Formula	Method	Remark	n-SBH [eV]
VSe$_{2}$/1L-MoTe$_{2}$ junction	ML-r²SCAN+rVV10 with HSE06 band edges	this method failed a lab check	1.18
Zn(10-10)/1L-GeSe junction	ML-r²SCAN+rVV10 with HSE06 band edges	this method failed a lab check	0.85
Mg(0001)/1L-GaTe junction	ML-r²SCAN+rVV10 with HSE06 band edges	this method failed a lab check	0.44
PdBi$_{2}$/1L-MoS$_{2}$ junction	ML-r²SCAN+rVV10 with HSE06 band edges	this method failed a lab check	0.24
monolayer Sb2Te3 on Pb(100)	ML-r²SCAN+rVV10 with HSE06 band edges	this method failed a lab check	-0.22
HfN(100)/1L-α-In$_{2}$Se$_{3}$ (tetrahedral In down) junction	ML-r²SCAN+rVV10 with HSE06 band edges	this method failed a lab check	0.02
RhTe$_{2}$/1L-MoSe$_{2}$ junction	ML-r²SCAN+rVV10 with HSE06 band edges	this method failed a lab check	0.99
Os(0001)/1L-SnO junction	ML-r²SCAN+rVV10 with HSE06 band edges	this method failed a lab check	1.72